# A fitted model's guesses for real and hypothetical materials (not simulated directly)

Compound	Symmetry	Case	Method	Remark	Result
Y2Zr2O7	Fd-3m	(210) surface	an ML model of the study of adsorption in HSE06 (starting from r2SCAN's structures)	-	energy of fluorine adsorption with the Heyd–Scuseria–Ernzerhof (HSE06) functional -1.2 eV
Pt<sub>6</sub>AgHg<sub>5</sub>	P2/m, monoclinic	-	ML-r2SCAN+rVV10	-	predicted E<sub>g</sub> 0.0 eV
In<sub>x</sub>Al<sub>1−x</sub>P (x = 0.125)/AlAs<sub>1−x</sub>P<sub>x</sub> (x = 0.375) heterojunction, coherently strained to (001)-oriented In<sub>0.125</sub>Al<sub>0.875</sub>P	-	-	ML-HSE06+SOC	this method failed a lab check	conduction-band offset (AlAs<sub>0.625</sub>P<sub>0.375</sub> minus In<sub>0.125</sub>Al<sub>0.875</sub>P) 0.0 eV
Ba<sub>3</sub>Ca<sub>2</sub>S<sub>4</sub>	P-4m2, tetragonal	-	ML-r2SCAN+rVV10	-	formation energy -2.2 eV/atom